Estimates for ideal, clean interfaces

[surrogate r²SCAN+rVV10] Ti(10-11) on top of LaOBr(001) (remark: this method failed a lab check: work of separation): interfacial work of separation = 0.72 J/m²
[surrogate r²SCAN+rVV10] Pnma SrNbO3(100) on F-43m GaAs(110) (remark: this method failed a lab check: work of separation): interfacial work of separation = 1.35 J/m²
[surrogate r²SCAN+rVV10] Pnma NiSi(111) on F-43m CuI(100) (remark: this method failed a lab check: work of separation): interfacial work of separation = 1.15 J/m²
[surrogate r²SCAN+rVV10] TbMg(100) on top of hexagonal MoS2(0001) (remark: this method failed a lab check: work of separation): interfacial work of separation = 2.07 J/m²
[surrogate r²SCAN+rVV10] LaTe(100) on top of cubic GaN(111)A (remark: this method failed a lab check: work of separation): interfacial work of separation = 2.29 J/m²
[surrogate r²SCAN+rVV10] Fm-3m VN(100) on Pnma CsPbBr3(010) (remark: this method failed a lab check: work of separation): interfacial work of separation = 0.61 J/m²
[surrogate r²SCAN+rVV10] Ni3S2(10-11) on top of ZnF2(101) (remark: this method failed a lab check: work of separation): interfacial work of separation = 0.47 J/m²
[surrogate r²SCAN+rVV10] Cmc21 Cs2S3(010) on Fm-3m LiCl(100): interfacial work of separation = 0.23 J/m²
[surrogate r²SCAN+rVV10] RhSi(100) on top of ZnF2(101) (remark: this method failed a lab check: work of separation): interfacial work of separation = 0.65 J/m²
[surrogate r²SCAN+rVV10] Ru(0001) on top of Mg3Sb2(10-11) (remark: this method failed a lab check: work of separation): interfacial work of separation = 2.17 J/m²
[surrogate r²SCAN+rVV10] NbIr3(110) on top of NaMgF3(001) (remark: this method failed a lab check: work of separation): interfacial work of separation = 1.35 J/m²
[surrogate r²SCAN+rVV10] V2B3(010) on top of Nb5Te4(110): interfacial work of separation = 2.36 J/m²
[surrogate r²SCAN+rVV10] AlF3(10-14) on top of MgWO4(010): interfacial work of separation = 0.98 J/m²
[surrogate r²SCAN+rVV10] Im-3m Mo(110) on R-3m NaYS2(0001) (remark: this method failed a lab check: work of separation): interfacial work of separation = 0.41 J/m²
[surrogate r²SCAN+rVV10] Sr(111) on top of WB(110) (α-MoB type) (remark: this method has passed no lab check, and failed one on pairs that react): interfacial work of separation = 2.1 J/m²
[surrogate r²SCAN+rVV10] Pm-3m TbZn(111) on I41/amd ThCl4(100) (remark: this method failed a lab check: work of separation): interfacial work of separation = 1.43 J/m²
[surrogate r²SCAN+rVV10] PrB6(111) on top of ErMg(111): interfacial work of separation = 2.34 J/m²
[surrogate r²SCAN+rVV10] Ni(100) on top of cubic NbN(100): interfacial work of separation = 2.89 J/m²
[surrogate r²SCAN+rVV10] I222 Ag2BaSnS4(001) on Fm-3m NaI(100): interfacial work of separation = 0.25 J/m²
[surrogate r²SCAN+rVV10] CuAu(101) on top of Hf-terminated SrHfO3(010) (orthorhombic perovskite type) (remark: this method failed a lab check: a work of adhesion's change between two substrates): interfacial work of separation = 1.11 J/m²
[surrogate r²SCAN+rVV10] CoPt(100) on top of BaAg5(11-21): interfacial work of separation = 2.63 J/m²
[surrogate r²SCAN+rVV10] NbAs(001) on top of SiO2(100) (P4_12_12) (remark: this method failed a lab check: work of separation): interfacial work of separation = 3.26 J/m²
[surrogate r²SCAN+rVV10] TiSi2(010) (Cmcm) on top of Rb2PtC2(10-10) (remark: this method failed a lab check: work of separation): interfacial work of separation = 0.55 J/m²
[surrogate r²SCAN+rVV10] F-43m ZnTe(111)B on F-43m CdS(111)A: interfacial work of separation = 1.26 J/m²